monoclinic ordered Sc$_3$In$_{1.5}$Ga$_{0.5}$(30-1) [P2$_1$/m, #11] by an ML model of the study of adsorption in HSE06+D4 (starting from r²SCAN's structures) → adsorption energy of F by HSE06+D4 -3.3 eV